ML estimates for known or invented materials (not simulated directly).

ML-r²SCAN run on Hf (P6/mmm), dilute Al dopant finished: impurity solution energy relative to its pure element = -0.53 eV
ML-r²SCAN run on Rb3LiCa2Tc2H14 (C2/m) finished: predicted bandgap = 1.54 eV
ML-HSE06 + SOC run on In0.375Ga0.625As0.8125Sb0.1875/AlSb0.5625As0.4375 heterojunction, strained to InP (001) (remark: this method failed a lab check) finished: valence band lineup (first layer measured from the second layer) = 0.19 eV
ML-r²SCAN run on (011) BaPd2O3 surface (Immm) finished: E_surf = 1.01 J/m2
ML-DFT-LDA run on (100) Ti2N surface (P1) finished: E_surf = 2.47 J/m2
ML-r²SCAN run on glassy Si0.68Sr0.26Ti0.06O0.925N0.543 (remark: a learned potential made the glass) finished: form. energy = -2.32 eV per atom
ML-RPBE run on AgGa3As2Te2 (P-4m2), (001) surface finished: RPBE adsorption energy of OH = 1.08 eV
ML-r²SCAN+rVV10 run on SnS monolayer in contact with ZrSiS finished: W_ad (unrelaxed) = 0.35 J/m2
ML-r²SCAN run on ZrTcMn4 (F-43m) finished: elastic shear modulus = 77 GPa
ML-r²SCAN on a learned potential's paths run on Tm2GeTe4 (P1), V_Tm migration, ion charge: 1, path: the easiest finished: migration barrier = 1.35 eV
ML-r²SCAN with HSE06 band edges run on CdSe(0001)–ZrNi2Ga interface (remark: this method failed a lab check) finished: n-SBH = -0.56 eV
ML-r²SCAN run on (010) La6Mn5Ga7Au4 surface (Cmcm) finished: E_surf = 1.11 J/m2
ML-r²SCAN run on SrTi12Ge9Sb17Pd6 (P4/mmm) finished: ΔH_f = -0.48 eV per atom
ML-r²SCAN run on SrIn2Se2S2 (P63) finished: ΔH_f = -1.21 eV per atom
ML-r²SCAN run on amorphous Zr–Ti–Si–O (19.7 at.% Zr, 11.3 at.% Ti, 2.3 at.% Si and 66.7 at.% O) (remark: a learned potential made the glass) finished: static relative permittivity = 23.2
ML-r²SCAN run on (131) Hf2GaN surface (C2/m) finished: vacuum work function = 3.70 eV
ML-r²SCAN+rVV10 run on ZnAs2O4 bilayer (remark: this method failed a lab check) finished: ideal work of separation = 0.353 J/m2
ML-r²SCAN+rVV10 run on glassy Si55H45 (mass density 1.947 g cm⁻³) (remark: a learned potential made the glass) finished: energy of formation from the elements = 0.19 eV per atom
ML-r²SCAN run on SiAg3S4O13 (Cmm2) finished: ΔH_f = -1.26 eV per atom
ML-r²SCAN run on AlGaAs2(110)–TaSn2 interface finished: interfacial energy σ = 0.95 J/m2
ML-r²SCAN run on stack with a mixed oxide of aluminum (75%) and tantalum (25%) between amorphous SiO2 and amorphous HfO2 (remark: a learned potential made the glass; this method failed a lab check; the HfO2 is largely crystalline) finished: threshold-voltage change (ΔV_TH) = 0.147 V
ML-r²SCAN run on La3Cu2Mg (Cmmm) finished: bare plasma frequency ω_pl = 3.75 eV
ML-r²SCAN+rVV10 with HSE06 band edges run on SnSe2 monolayer in contact with ZrN(100) (remark: this method failed a lab check) finished: n-SBH = 0.00 eV
ML-HSE run on Ba2HfGeO6 (P21/c) finished: ε(0) = 25.3
ML-r²SCAN+rVV10 with HSE06 band edges run on La(111) on YF3(111) (β-YF3 structure) finished: n-SBH = 2.67 eV
ML-HSE run on (0001) RbErTe2 surface (R-3m), from the bulk band edges (remark: 4f levels left out) finished: E_vac − E_VBM = 1.77 eV
ML-HSE06 + SOC run on Al0.4375In0.5625As/In0.5625Al0.4375As0.625P0.375 heterojunction, strained to ZnTe (001) (remark: this method failed a lab check) finished: conduction band lineup (second layer measured from the first layer) = 0.17 eV
ML-HSE run on Rh2O3(II)-type Al2O3, Hf-for-Al substitution (remark: further charges may be stable) finished: (0/+) donor level above the valence band = 6.72 eV
ML-HSE06 + SOC run on Ga0.875In0.125N/Mg0.1875Cd0.1875Zn0.625O heterojunction, strained to In0.3125Al0.6875N (10−10) (remark: this method failed a lab check) finished: conduction band lineup (second layer measured from the first layer) = -0.18 eV
ML-r²SCAN+rVV10 run on bcc Li(100) on cubic LaNi2(100) (remark: this method failed a lab check) finished: work of separation W_sep = 1.56 J/m2
ML-r²SCAN run on GaN(10-10)–TiN interface finished: interfacial energy σ = 1.69 J/m2
ML-RPBE run on (11-1) ZnSc2CrO6 surface (P1) finished: RPBE ΔE_ads(*C) = 3.74 eV